Output of a DFT surrogate for real and hypothetical materials

[ML-DFT (r2SCAN)] Sm3Si3Pd7Rh8 in C2: room-temperature resistivity = 49 μΩ-cm
[ML-DFT (r2SCAN)] tetragonal Ba₉Ga₁₀Cu₁₈Ge₁₄ in P4̄2m, no. 111: room-temperature resistivity = 42.6 μΩ-cm
[ML-DFT (r2SCAN)] hexagonal YGa₂Ta₃ in P6/mmm, no. 191: room-temperature resistivity = 39.4 μΩ-cm
[ML-DFT (PBEsol)] monoclinic Nb₃CoB₃Sb₂ in C2/m, no. 12: room-temperature resistivity = 41.9 μΩ-cm
[ML-DFT (r2SCAN)] orthorhombic DyInSi₄ in Cmmm, no. 65: room-temperature resistivity = 24.0 μΩ-cm
[ML-DFT (r2SCAN)] monoclinic Li₂Sm₃TaGa₆ in Pm, no. 6: room-temperature resistivity = 78 μΩ-cm
[ML-DFT (r2SCAN)] rhombohedral La₄V₇Te₃₁Pd₈ in R3m, no. 160: room-temperature resistivity = 217 μΩ-cm
[ML-DFT (PBEsol)] orthorhombic Zr₇MnVSi₇B₁₁ in Cmcm, no. 63: room-temperature resistivity = 36.3 μΩ-cm
[ML-DFT (r2SCAN)] tetragonal Zn₁₃Cu₁₄NiPd₄ in I4/mmm, no. 139: room-temperature resistivity = 5.9 μΩ-cm
[ML-DFT (PBEsol)] cubic ZrTa in Pm3̄m, no. 221: room-temperature resistivity = 31.2 μΩ-cm
[ML-DFT (r2SCAN)] tetragonal LiIn₄ in I4/m, no. 87: room-temperature resistivity = 13.2 μΩ-cm
[ML-DFT (r2SCAN)] hexagonal Y₂TiSi₂Ni₇ in P6₃/mmc, no. 194: room-temperature resistivity = 33.5 μΩ-cm